Learned estimates of DFT results for real and hypothetical materials (not simulated directly).

Within ML-r2SCAN+rVV10 with HSE06 band edges, cubic Mg2Si (110) on hexagonal Si3N4 (11-20) is found to have a valence band step from Si3N4 to Mg2Si of 2.52 eV. Within ML-r2SCAN+rVV10 with HSE06 band edges, orthorhombic SrV2O6 (001) on half-Heusler YNiSb (110) is found to have a valence band step from YNiSb to SrV2O6 of -3.68 eV. trigonal Si3N4 (10-10) on cubic KHgF3 (110) was studied in ML-r2SCAN+rVV10 with HSE06 band edges, where its valence band step from KHgF3 to Si3N4 equals 0.62 eV. Within ML-r2SCAN+rVV10 with HSE06 band edges, cubic CsAu (110) on trigonal SiO2 (10-11), coincidence cell 3 is found to have a valence band step from SiO2 to CsAu of 4.67 eV. Within ML-r2SCAN+rVV10 with HSE06 band edges, Pm-3m KHgF3(100) on Pnma Ca2GeO4(100) is found to have a valence band step from Ca2GeO4 to KHgF3 of 0.66 eV. Within ML-r2SCAN+rVV10 with HSE06 band edges, R-3 In6WO12(12-3-1) on C2/m Zn2V2O7(021) is found to have a valence band step from Zn2V2O7 to In6WO12 of -0.03 eV. Within ML-r2SCAN+rVV10 with HSE06 band edges, Fm-3m RbBr(100) on P42/mnm SnO2(101), fit 2 is found to have a valence band step from SnO2 to RbBr of 0.26 eV. Within ML-r2SCAN+rVV10 with HSE06 band edges, Pnma GeS(001) on F-43m InAs(100) is found to have a valence band step from InAs to GeS of -0.27 eV.